# A fitted model's guesses for possibly hypothetical materials

ML-r2SCAN+rVV10 with HSE06 band edges gives a tellurium dopant on an iodine site in Ba3S4I2 [C2/c, no. 15] (remark: further charges may be stable) a transition level above valence band (0/-1) of 0.9 eV.
ML-HSE06 hybrid DFT gives a vacancy on the antimony sublattice in LiGe3SbSe5 [R3m, no. 160] (remark: further charges may be stable) a transition level above valence band (0/-1) of 0.0 eV.
ML-HSE06 hybrid DFT gives a zirconium dopant on a lanthanum site in La5O2NS4 [C2/m, no. 12] (remark: further charges may be stable) a transition level above valence band (0/-1) of 2.3 eV.
ML-r2SCAN with HSE06 band edges predicts that a vacancy on the scandium sublattice in SrAuScTe3 [Pnma, no. 62] (remark: further charges may be stable) has a transition level above valence band (0/-1) of 0.0 eV.
ML-r2SCAN with HSE06 band edges predicts that Ge on Sb's site in SrMgSbF [P4/nmm] (remark: further charges may be stable) has a transition level above valence band (0/-1) of 0.6 eV.
ML-r2SCAN with HSE06 band edges gives a lithium dopant on a calcium site in Ca4SiN4 [P21/c, no. 14] (remark: further charges may be stable) a transition level above valence band (0/-1) of 0.7 eV.
ML-r2SCAN+rVV10 with HSE06 band edges gives a phosphorus dopant on a selenium site in molybdenum sulfide selenide (MoSeS) [P-3m1, no. 164] (remark: further charges may be stable) a transition level above valence band (0/-1) of 0.1 eV.
ML-r2SCAN with HSE06 band edges predicts that antisite sodium on the cadmium sublattice in Na8Cd3Si20HgO48 [P2/c, no. 13] (remark: further charges may be stable) has a transition level above valence band (0/-1) of 1.6 eV.
ML-HSE06 hybrid DFT predicts that interstitial As in LuAsO4 [C2/c] (remark: further charges may be stable) has a transition level above valence band (0/-1) of 4.2 eV.
ML-r2SCAN with HSE06 band edges gives a zirconium dopant on an yttrium site in YGaS3O12 [C2/c, no. 15] (remark: further charges may be stable) a transition level above valence band (0/-1) of 6.5 eV.
ML-HSE06 hybrid DFT gives a magnesium dopant on a copper site in Sr2CuO2Br [R-3m, no. 166] (remark: further charges may be stable) a transition level above valence band (0/-1) of 3.6 eV.
ML-HSE06 hybrid DFT predicts that an aluminum dopant on a germanium site in Ge3TeS2 [P3m1, no. 156] (remark: further charges may be stable) has a transition level above valence band (0/-1) of 0.3 eV.
ML-r2SCAN with HSE06 band edges predicts that a vacancy on the indium sublattice in ScInSeS [R3m, no. 160] (remark: further charges may be stable) has a transition level above valence band (0/-1) of 0.0 eV.
ML-DD-RSH-CAM gives a vacancy on the calcium sublattice in Ca4AgAsSe2 [I4/mmm, no. 139] (remark: further charges may be stable) a transition level above valence band (0/-1) of 0.1 eV.
ML-HSE06 hybrid DFT predicts that Sr on La's site in Sr2LaTaO6 [P21/c] (remark: further charges may be stable) has a transition level above valence band (0/-1) of 0.7 eV.
ML-r2SCAN with HSE06 band edges gives an arsenic self-interstitial in zinc germanium arsenide (ZnGeAs2) [I-42d, no. 122] (remark: further charges may be stable) a transition level above valence band (0/-1) of 0.8 eV.
ML-DD-RSH-CAM predicts that Fe on Zn's site in Zn4Fe8SnHg3S16 [I-42m] (remark: further charges may be stable) has a transition level above valence band (0/-1) of 2.0 eV.
ML-r2SCAN with HSE06 band edges predicts that Mg on Al's site in RbAlH4 [P42/nmc] (remark: further charges may be stable) has a transition level above valence band (0/-1) of 2.0 eV.
ML-r2SCAN with HSE06 band edges predicts that a nitrogen dopant on an antimony site in half-Heusler TaRuSb (remark: further charges may be stable) has a transition level above valence band (0/-1) of 0.7 eV.
ML-HSE06 hybrid DFT gives a lithium dopant on a calcium site in scheelite calcium tungsten oxide (remark: further charges may be stable) a transition level above valence band (0/-1) of 0.7 eV.
ML-DD-RSH-CAM gives the hydrogen interstitial in orthorhombic scandium molybdate (remark: further charges may be stable) a transition level above valence band (0/-1) of 6.6 eV.
ML-r2SCAN with HSE06 band edges predicts that a magnesium dopant on an antimony site in Sr3GaSb3 [Cmce, no. 64] (remark: further charges may be stable) has a transition level above valence band (0/-1) of 0.5 eV.
ML-r2SCAN+rVV10 with HSE06 band edges gives As on Ga's site in ZnGa2TeSe3 [P2/m] (remark: further charges may be stable) a transition level above valence band (0/-1) of 1.6 eV.